Surrogate-model predictions

compound	symmetry	case	theory	remark	result
monoclinic HfO2	-	copper atom occupying a hafnium site paired with interstitial copper	surrogate HSE06	shallow levels aren't counted	distance of the -2/-4 level below the conduction band 0.11 eV
cubic InP	F-43m	nearest-neighbor pair of a K interstitial and O in place of one P atom	ML-predicted HSE06	shallow levels aren't counted	E_C − ε(+2/+1) 0.57 eV
beta-Ga2O3	C2/m	complex of B in place of one Ga atom and Mg at a Ga site	ML-predicted HSE06	shallow levels aren't counted	+1/0 transition level relative to the CBM (downward) 3.55 eV
3C-SiC	-	nearest-neighbor pair of a W_C substitution and P in place of one Si atom	estimated HSE06	shallow levels aren't counted	E_C − ε(+2/+1) 0.57 eV
2H-AlN	-	nearest-neighbor pair of a Cr_i interstitial and a Lu atom occupying an Al site	ML-HSE06	shallow levels aren't counted	transition level below conduction band (+1/0) 1.87 eV
θ-Al2O3	-	P on O's site next to W on Al's site	estimated HSE06	shallow levels aren't counted	distance of the 0/-1 level below the conduction band 1.29 eV